Estimated by a model fitted to DFT

| Formula | Space group | Case | Method | Remark | Result |
|---|---|---|---|---|---|
| baddeleyite (zirconium dioxide) | - | P_Zr-Sc_Zr complex | ML-predicted DFT-HSE06 | shallow levels aren't counted | transition level ε(2-/4-) measured down from the CBM 0.14 eV |
| CuAu-I ordered In0.5Ga0.5As | - | Al_Ga-F_As complex, long-range-ordered alloy | estimated DFT-HSE06 | shallow levels aren't counted | transition level ε(2+/0) measured down from the CBM 0.2 eV |
| orthorhombic disilicon dinitride oxide | Cmc21 | Ag_Si-F_O complex | ML-predicted DFT-HSE06 | shallow levels aren't counted | transition level ε(+/0) measured down from the CBM 6.15 eV |
| α-Al2O3 | R-3c | C on Al's site next to interstitial C | estimated DFT-HSE06 | shallow levels aren't counted | transition level ε(3+/2+) measured down from the CBM 5.48 eV |
| aluminum nitride | - | Nb_Al-Zn_Al complex | ML-estimated DFT-HSE06 | shallow levels aren't counted | transition level ε(0/-) measured down from the CBM 1.18 eV |
| monoclinic ordered Hf0.5Zr0.5O2 | Pc | Si_Hf-Ta_Zr complex, long-range-ordered alloy | estimated DFT-HSE06 | shallow levels aren't counted | transition level ε(3-/5-) measured down from the CBM 0.05 eV |